Estimates, from a fitted model

Columns: ML-estimated band gap [eV]; ML-estimated static dielectric constant
HgIn2S2Se2 | 1.6 13.4
CdCs4I6 | 4.2 6.1
Cu2Zn0.2Cd0.8GeS4 | 2.0 9.7
cubic In7Al0.8B0.2Sb8 (F-43m, #216) | 0.35 16.8
KB5VO9 | 3.0 6.2
BrGaO7Pb6 | 2.7 22.7
As4Ba3In2O16 | 3.6 10.5
NbAgS2O7 | 3.0 16.3
Zr0.25Hf0.75N1.33 | 1.6 52
NaS0.06V1.94O5 | 0.9 9.9
Na2O6STl4 | 2.9 13.3
BBr2CsO3Zn2 | 6.0 5.00
RbSb2Te4 | 0.60 47.8
Ag2SrSi0.99Ge0.01S4 | 2.1 11.7
O20SiSr9Te3 | 4.3 13.8
Mg0.6Cd0.4S | 3.7 7.7
GeRbS4Y | 3.2 10.2
DyInS3 | 1.8 18.0
ZnSr3(SCl2)2 | 4.3 9.5
SrCl0.1I1.9H12O6 | 4.6 6.3
AgAl3K2O6 | 4.3 7.9
La5Cu6.33Se0.15S6.85O4 | 2.2 19.1
K2Se3Si | 2.8 7.5
In0.1Ga0.9As0.8P0.2 | 1.6 12.9